Estimates, from a fitted model

# ML-estimated lattice thermal conductivity [W/m·K]; ML-estimated formation enthalpy [eV per atom]; ML-estimated volume per atom [Å³ per atom]; ML-estimated Debye temperature [kelvin]; ML-estimated bulk modulus [gigapascals]
K1 O1 Se1 Ta1: 7.2, -1.77, 17.91, 298, 93
Au2 Fe1: 2.3, 0.03, 15.63, 211, 152
Cu0.57Ag0.43InTe2: 2.0, -0.31, 30.9, 177, 38.5
Tm₀.₇Dy₀.₃Al₂: 5.1, -0.53, 19.92, 383, 86
Pb₀.₆₉Sn₀.₃₁S: 0.79, -0.50, 25.5, 205, 44.5
As1 Ca1 Li1: 3.3, -1.16, 20.7, 386, 46.2
Co12 Fe4 Ni1: 19, -0.06, 11.43, 425, 170
Sc₂Te₀.₈Se₀.₂S: 5.9, -1.79, 20.6, 346, 91
Ba₀.₉₂Os₀.₄Fe₃.₆Sb₁₂.₀₄: 1.7, -0.20, 23.1, 287, 92
LiEuBeCd2As3: 1.8, -0.63, 21.3, 248, 51
Pt₀.₉₉Rh₀.₀₁Yb₂: 3.0, -0.89, 25.9, 163, 64
Ba₀.₇Tl₀.₃Cu₂Te₂ (Pnma): 0.54, -0.68, 25.7, 181, 42.3
Au1 Ni1 Tm1 (P-62m): 3.4, -0.63, 17.75, 228, 118
K1 Sb1 Te2: 0.69, -0.56, 35.5, 163, 24.1
CuIr₂Te₀.₁₁S₃.₈₉ (Fd-3m): 13, -0.44, 17.15, 259, 121
FeAl2Te: 4.2, -0.28, 18.26, 310, 71